Surrogate-model predictions

Within ML-estimated HSE06, Sr on Hf's site next to interstitial Cu in HfZrO4 (Pc) (an ordered alloy) (remark: shallow levels aren't counted) is found to have a transition level above valence band (-1/-3) of 4.98 eV.
Migration of the Ag_Al–v_Al pair in wurtzite aluminium nitride (net charge -5) was studied in surrogate r2SCAN, where its migration barrier equals 2.31 eV.
Interstitial tin diffusion in zircon-type ZrSiO₄ (doubly positive) was studied in ML-r2SCAN, where its migration barrier equals 0.52 eV.
The S_Si–F_C complex in 4H-carborundum was studied in ML-predicted HSE06, where its binding energy (positive if they attract) (F_C(0) + S_Si(0) → F_C–S_Si(0)) equals 2.89 eV.
Within ML-estimated HSE06, the Y_Si–C_Si complex in β-trisilicon tetranitride is found to have a binding energy (positive if they attract) (C_Si(-2) + Y_Si(-1) → C_Si–Y_Si(-3)) of 0.24 eV.
Within estimated HSE06, the Oᵢ–Zn_Al complex in sapphire (aluminium oxide) (remark: shallow levels aren't counted) is found to have a transition level above valence band (+2/+1) of 0.16 eV.
Within ML-predicted HSE06, Ba on Hf's site next to Re on Hf's site in monoclinic HfO2 (P21/c) is found to have a binding energy (positive if they attract) (Fermi level at mid-gap) of 1 eV.
Y on Ga's site next to interstitial C in wurtzite GaN (P63mc) was studied in estimated HSE06, where its binding energy (positive if they attract) (Y_Ga(0) + C_i(+2) → Y_Ga–C_i(+2)) equals 0.36 eV.
The Fᵢ–Cuᵢ complex in elemental silicon-I was studied in estimated HSE06 (remark: shallow levels aren't counted), where its transition level above valence band (+2/0) equals 0.27 eV.
Within estimated HSE06, the Zn_Sc–F_O complex in cubic scandium(III) oxide is found to have a binding energy (positive if they attract) (between neutral defects) of 4.9 eV.
The W_Ga–Te_As complex in ZB gallium(III) arsenide was studied in ML-predicted HSE06, where its binding energy (positive if they attract) (Te_As(+1) + W_Ga(+1) → Te_As–W_Ga(+2)) equals -0.07 eV.
Within ML-HSE06, the Oᵢ–La_Zr complex in monoclinic zirconium oxide (remark: shallow levels aren't counted) is found to have a transition level above valence band (-1/-3) of 2.65 eV.